Neural-network predictions for materials that may not exist (not first-principles results)

Calculations on the (110) surface of NiCdTiO4 [Imma] (from the bulk band edges) with ML-DFT-r2SCAN yield an ionization energy of 5.26 eV.
Calculations on amorphous Co41Na31Si21Zr7 oxide with ML-r2SCAN+rVV10 (remark: a learned potential made the glass) yield a formation energy of -2.38 eV/atom.
Calculations on PtMn4Ta [F-43m] with ML-DFT-r2SCAN yield a phonon-limited resistivity at 300 K of 91 μΩ cm.
With ML-r2SCAN+rVV10, we obtain for amorphous Zn–Sn–In–O (15.3 at.% Zn, 13.7 at.% Sn, 11.3 at.% In and 59.7 at.% O) (remark: a learned potential made the glass) a Young's modulus of 112 GPa.